Surrogate-model predictions for known or invented materials.

Task: estimate the ML-r2SCAN result for silver metaphosphate [C2/m].
Answer: predicted dE_g/d ln V 0.2 eV

Task: estimate the ML-r2SCAN result for HfLi4Se4 [C2/m].
Answer: density-of-states mass of conduction electrons 1.3 m₀

Q: What does ML-r2SCAN+rVV10 give for Mn4Cr3As3Ru2S18 [Cm]?
A: The E_coh per atom is 4.1 eV per atom.

Task: estimate the ML-r2SCAN+rVV10 result for InK8Te6 [I-42m].
Answer: lowest plasmon energy 1 eV

Q: What does ML-r2SCAN give for GaLiSi3O8 [P-1]?
A: The electron-polaron mass m_pol is 0.8 m₀.

Task: estimate the ML-r2SCAN result for BiPtSc [F-43m].
Answer: bulk modulus B 109 GPa

Q: What does ML-r2SCAN+rVV10 give for SnHgRb2Br6 [R3]?
A: The E_coh with spin-orbit coupling is 2.6 eV per atom.

Task: estimate the ML-r2SCAN result for Ga3Ag2Sc2 [Cmcm].
Answer: N(EF) 0.56 per eV per atom